Estimates from a network trained on simulations for possibly hypothetical materials (not simulated directly)

Calculations on TlSiS2 (P2/m) with ML-r2SCAN+rVV10 yield a modulus of elasticity in shear of 10.6 GPa.
With ML-r2SCAN+rVV10, we obtain for MgAl2Se4 (Fd-3m) a modulus of elasticity in shear of 28.7 GPa.
Calculations on La2MgMnO6 (C2/m) with ML-r2SCAN+U yield a modulus of elasticity in shear of 74 GPa.
Calculations on AgSbAsO6 (C2/c) with ML-r2SCAN+rVV10 yield a modulus of elasticity in shear of 50 GPa.